Machine-learning estimates, not calculations

* Pnnm RuSb2(010) on P-4m2 HgCdTe2(112) [zincblende (110)]: estimated r2SCAN+rVV10 W$_{sep}$ 0.63 J/m²
* Ibam Ti$_6$Ge$_5$(010)/Pbca PdS$_2$(001): estimated r2SCAN+rVV10 (remark: this method failed a lab check: work of separation) W$_{sep}$ 2.12 J/m²
* Cu$_3$Au(111) bonded to Ni$_2$Si(100): estimated r2SCAN+rVV10 (remark: this method has passed no lab check, and failed one on pairs that react) W$_{sep}$ 3 J/m²
* Pnma Cr$_3$C$_2$(001)/F$\bar{4}$3m CuI(100): estimated r2SCAN+rVV10 (remark: this method failed a lab check: work of separation) W$_{sep}$ 1.14 J/m²
* Al(111) bonded to Ni$_2$Si(101): estimated r2SCAN+rVV10 (remark: this method has passed no lab check, and failed one on pairs that react) W$_{sep}$ 3.13 J/m²
* R3m NiS(02$\bar{2}$1)/Pm$\bar{3}$m BaMoO$_3$(100): estimated r2SCAN+rVV10 W$_{sep}$ 1.51 J/m²
* C2/m In$_2$Ge$_2$O$_7$(110)/P$\bar{3}$m1 SrMg$_2$N$_2$(0001): estimated r2SCAN+rVV10 W$_{sep}$ 1.7 J/m²
* I-42d AgGaS2(101) on Fm-3m Li2Se(110): estimated r2SCAN+rVV10 W$_{sep}$ 0.85 J/m²